Antisite As on the Sc sublattice in As3ScSe6 in No. 2 was studied in ML-r²SCAN+rVV10 with HSE06 band edges (remark: further charges may be stable), where its charge-state transition level (0/−) referenced to the VBM equals 1.25 eV.